Surrogate-model predictions

We ran ML-predicted r2SCAN+rVV10 on a film of TbMg(100) on AuZn(100) and found that its work of separation is 3.2 J/m².
When a film of WN(10-10) on In$_{4}$Se$_{3}$(100) is calculated with ML-predicted r2SCAN+rVV10 (remark: this method failed a lab check: work of separation), the work of separation is 0.62 J/m².
We ran ML-predicted r2SCAN+rVV10 on P4/nmm InBi(001) on P63/m Nb3Se4(10-10) and found that its work of separation is 0.83 J/m².
We ran ML-predicted r2SCAN+rVV10 on a film of ScPd$_{3}$(111) on Co$_{2}$FeAl(100) and found that its work of separation is 3.45 J/m².